Q: What does ML-r2SCAN, quasi-harmonic to first order give for trigonal CaPd2Si in P31, #144?
A: The mean linear thermal expansion at 300 K by r2SCAN is 12.0 10⁻⁶/K.

Q: What does ML-r2SCAN, quasi-harmonic to first order give for cubic Ni3Ge48Te4Se21 in I-43m, #217?
A: The mean linear thermal expansion at 300 K by r2SCAN is 8.9 10⁻⁶/K.

Task: estimate the ML-r2SCAN, quasi-harmonic to first order result for orthorhombic DyVC2 in Pnma, #62.
Answer: mean linear thermal expansion at 300 K by r2SCAN 6.4 10⁻⁶/K

Q: What does ML-r2SCAN, quasi-harmonic to first order give for cubic CaPdBi in F-43m, #216?
A: The mean linear thermal expansion at 300 K by r2SCAN is 16.0 10⁻⁶/K.

Q: What does ML-r²SCAN give for Ni4Ir7Si6 in I-42m?
A: The mean linear thermal expansion at 300 K is 7.5 ppm/K.

Q: What does ML-r2SCAN, quasi-harmonic to first order give for orthorhombic Ti2VC in Pbca, #61?
A: The mean linear thermal expansion at 300 K by r2SCAN is 5.9 10⁻⁶/K.

Q: What does ML-r2SCAN, quasi-harmonic to first order give for tetragonal CsFe2Ge2 in I4/mmm, #139?
A: The mean linear thermal expansion at 300 K by r2SCAN is 19.1 10⁻⁶/K.

Q: What does ML-r2SCAN, quasi-harmonic to first order give for tetragonal CaCu2Si2Ni2Rh2 in I-4m2, #119?
A: The mean linear thermal expansion at 300 K by r2SCAN is 11.2 10⁻⁶/K.

Task: estimate the ML-r²SCAN result for monoclinic CsSr4YAs4 in Cc, #9.
Answer: mean linear thermal expansion at 300 K 13.5 ppm/K

Task: estimate the ML-r2SCAN, quasi-harmonic to first order result for SrCa7Ce8O24 in Pmn21.
Answer: mean linear thermal expansion at 300 K by r2SCAN 10.0 10⁻⁶/K

Q: What does ML-r2SCAN, quasi-harmonic to first order give for trigonal Al2ZnGaNi4 in P-3m1, #164?
A: The mean linear thermal expansion at 300 K by r2SCAN is 12.0 10⁻⁶/K.

Q: What does ML-r2SCAN+rVV10 give for CuMg2BS4 in I-4?
A: The mean linear thermal expansion at 300 K is 7.0 ppm/K.

Q: What does ML-r²SCAN give for Ta2MoSi in P42/n?
A: The mean linear thermal expansion at 300 K is 5.6 ppm/K.

Q: What does ML-r2SCAN, quasi-harmonic to first order give for trigonal Hf7Pd10 in P-3m1, #164?
A: The mean linear thermal expansion at 300 K by r2SCAN is 9.9 10⁻⁶/K.

Task: estimate the ML-r²SCAN result for monoclinic Hf3Ti5Ga2Sn2 in C2/m, #12.
Answer: mean linear thermal expansion at 300 K 8.9 ppm/K

Q: What does ML-r2SCAN, quasi-harmonic to first order give for trigonal Mg3Sc9Cu10Os2 in P31m, #157?
A: The mean linear thermal expansion at 300 K by r2SCAN is 12.7 10⁻⁶/K.